Rough figures, taken from calculations and perturbed at random.

The entry for Sn migration by the vacancy mechanism in GaN (P63mc, wurtzite, on Ga's site, paired with a vacancy of Ga, charge -2) records the approximate r2SCAN meta-GGA upper bound on the 3D migration barrier as 2.7 eV.
With the approximate PBE0 functional, the pairing energy (> 0 is attractive) for (N_O-Si_La)•••••• formed from N_O••••• + Si_La• for a pair made of nitrogen at the oxygen position and silicon at the lanthanum position in hexagonal La₂O₃ (remark: N_O–Si_La(+6) may not be converged; the host may rearrange around N_O(+5); N_O(+5) may not be converged) works out to about 0.83 eV.
According to approximate HSE06 hybrid DFT, the band offset shift (Al₀.₅Ga₀.₅As − GaAs) for Bi_As at the Al₀.₅Ga₀.₅As/GaAs(001) interface (areal density 1.56 × 10¹⁴ cm⁻²) equals about -0.03 eV.
The value we adopt for the approximate r2SCAN meta-GGA diffusion activation energy of vacancy-mediated manganese diffusion on the nickel sublattice in Ni (Fm3̄m, #225, fcc) is 2.9 eV.
Checked the approximate r2SCAN meta-GGA (1-/2-) level relative to the valence band maximum for a pair made of calcium at the aluminum position and a missing oxygen atom in alpha-Al₂O₃ (remark: at or just beyond a band edge in HSE06) and got about 7.2 eV.
The entry for MoSe2 on WS2 records the approximate r2SCAN+rVV10 with HSE06 band edges conduction band offset ΔEc (positive if lower in WS₂) as about 0.03 eV.
If you need the diffusion activation energy for vacancy-mediated gold diffusion on the silver sublattice in Ag (Fm3̄m, #225, fcc), approximate r2SCAN meta-GGA gives 1.3 eV.
Turning to Be on Ga's site next to a vacancy of Ga in wurtzite GaN (P63mc) (remark: Be_Ga–v_Ga(+1) can rearrange into a lower defect; the host may rearrange around Be_Ga–v_Ga(+1); Be_Ga–v_Ga(0) can rearrange into a lower defect; Be_Ga–v_Ga can rearrange into a lower defect), the approximate HSE06 hybrid DFT (1+/0) level's depth below the conduction band minimum amounts to about 2.7 eV.
Approximate r2SCAN+rVV10 | 1L PdSe₂ contacted by Au(111) | unrelaxed separation energy per unit area | about 0.60 J m⁻²
Entry for a pair made of copper at the gallium position and a gallium-on-arsenic antisite defect in zinc-blende GaAs (F4̄3m, #216) (remark: Cu_Ga–Ga_As can rearrange into a lower defect): approximate r2SCAN meta-GGA (1-/2-) level relative to the valence band maximum = 0.56 eV.
The approximate r2SCAN meta-GGA solute-vacancy binding energy (positive = attractive) for Zn migration by the vacancy mechanism in Al (Fm-3m, fcc, on Al's site, paired with a vacancy of Al) is about 0.07 eV.
For a pair made of silver at the cadmium position and gallium at the cadmium position in zinc-blende CdTe, the approximate HSE06 hybrid DFT pairing energy (> 0 is attractive) for EF at the VBM is 0.42 eV.
With approximate r2SCAN+rVV10 with HSE06 band edges, the valence band offset ΔEv (positive if lower in Cu₂HgSiTe₄) for P63/mmc MoS2(0001) on I-42m Cu2HgSiTe4(103) is -0.48 eV.
Property: pairing energy (> 0 is attractive) for neutral defects; system: Be on Ga's site next to a vacancy of Sb in zinc-blende GaSb (F-43m) (remark: v_Sb can rearrange into a lower defect); approximate HSE06 hybrid DFT value: about 0.42 eV.
For a system consisting of the second variant of the Σ7(123) boundary in molybdenum with carbon occupying interstice 1, the approximate r2SCAN meta-GGA segregation energy per defect is -2.33 eV.
Note on the Li interstitial at the interface between Si₀.₇₅Ge₀.₂₅ and the Si(001) substrate (areal density 1.69 × 10¹⁴ cm⁻²) (remark: the alloy is an ordered stand-in): ΔE (interface interstitial minus main interface site) with approximate HSE06 hybrid DFT is about 0.0 eV.
Estimated (5+/2+) level relative to the valence band maximum for N on O's site next to Zr on Ga's site in beta-Ga2O3 (C2/m) (remark: N_O–Zr_Ga(+5) may not be converged; the host may rearrange around N_O–Zr_Ga(+5)) (approximate PBE0): about 1.3 eV.
